Neural-network predictions (not first-principles results):

- rhombohedral Ga3PdS6 (R-3): ML-HSE06 estimated band gap 0.37 eV
- rhombohedral TcGaFeNi3O8 (R3m), V_Fe[0] defect, in the iron-rich limit: ML-r2SCAN+U formation energy 4.36 eV